Dy9Ho6Ga5Fe3Ni2S35 (space group P1), (100) surface / ML-r²SCAN+rVV10 / surface energy 0.91 J/m²
Al7KSi2F30 (10-11) surface (space group R-3, #148) / ML-r2SCAN meta-GGA / surface energy 0.81 J/m²
ZrCMo (121) surface (space group Imma, #74) / ML-r2SCAN meta-GGA / surface energy 2.44 J/m²
Al19Co6Pr2 (100) surface (space group C2/m, #12) / ML-r2SCAN meta-GGA / surface energy 1.60 J/m²